# Output of a DFT surrogate for possibly hypothetical materials (not first-principles results)

AgK$_5$O$_2$Se (P4/mmm) by ML-r²SCAN+rVV10 → hole mass 3.5 m_e
Hf3TeS5 (P31m) by ML-r²SCAN+rVV10, averaged at 300 K → mean hole mass 0.56 mₑ
C$_9$H$_9$La$_3$O$_2$ (P$\bar{1}$) by ML-r²SCAN+rVV10 → hole mass 3.5 m_e
Cs8H2Br3Cl3 (Cmmm) by ML-r²SCAN+rVV10 → hole mass 9.5 m_e